ML-HSE06 predicts that AgGe2GaSe4 in R3m has a predicted E_g of 0.49 eV.
ML-r²SCAN gives ordered Rb₁.₅Li₀.₅RuO₄ in C2/c a shear modulus of elasticity of 13.3 GPa.
ML-HSE06 with spin–orbit coupling predicts that the Ge₀.₂₅Si₀.₇₅/ZnS₀.₆₈₇₅Se₀.₀₆₂₅Te₀.₂₅ heterojunction, pseudomorphic on Ge(110) (remark: this method failed a lab check) has a conduction band offset of ZnS₀.₆₈₇₅Se₀.₀₆₂₅Te₀.₂₅ with respect to Si₀.₇₅Ge₀.₂₅ of 0.26 eV.
ML-r²SCAN predicts that the (111) surface of ZnFe2As2 in P2/c has a work function Φ of 4.63 eV.
ML-r²SCAN+rVV10 with HSE06 band edges predicts that Pnma MoO3(100) on P63mc ZnO(10-10) has a valence band offset of MoO₃ with respect to ZnO of -2.08 eV.
ML-r²SCAN+rVV10 gives Sr4La2Pd5Se2 in C2/m a bulk modulus B of 51.0 GPa.
ML-r²SCAN+rVV10 predicts that the (110) surface of ScZnAs2 in Pbcm has an E_surf of 0.87 J/m².
ML-r²SCAN predicts that AlRh₂Nb₃ in P4/mmm has a shear modulus of elasticity of 73 GPa.